| crystal | symmetry | functional | E_f [eV/atom] |
|---|---|---|---|
| cubic Mn₅VNi₂Pt₃ | P4̄3m, #215 | ML-r2SCAN | -0.5 |
| tetragonal CaGa₂Bi₂Sb₅ | P4mm, #99 | ML-PBEsol | -0.2 |
| trigonal CsHo₂Te₃ | P3̄m1, #164 | ML-r2SCAN | -1.6 |
| tetragonal CaSc₄Y | P4/mmm, #123 | ML-r2SCAN | 0.1 |
| tetragonal InSnO₂ | I4mm, #107 | ML-HSE06 | -1.2 |
| Th8MgCoIr2Ru5 | C2/m | ML-r2SCAN | -0.5 |
| trigonal Mg₂Ir₃Sb | P3̄m1, #164 | ML-r2SCAN | -0.3 |
| tetragonal ScRhIn₄Ga | P4/mmm, #123 | ML-r2SCAN | -0.4 |
| GeAs4O7 | C2/m | ML-r2SCAN | -1.2 |
| rhombohedral InNiRhCu | R3m, #160 | ML-r2SCAN | -0.1 |
| tetragonal ScCoRuP₂ | I4̄m2, #119 | ML-r2SCAN | -1.0 |
| monoclinic Mg₆BiAl₃ | P2₁/m, #11 | ML-r2SCAN | 0.0 |
| LaSc2Zn3 | P4/mmm | ML-r2SCAN | -0.3 |
| Be6Ni5O15 | R32 | ML-r²SCAN+U | -1.8 |
| orthorhombic CaY₂ScRuRh₃ | Cmcm, #63 | ML-r2SCAN | -0.7 |
| Cu3Te2 | P4mm | ML-r2SCAN | 0.0 |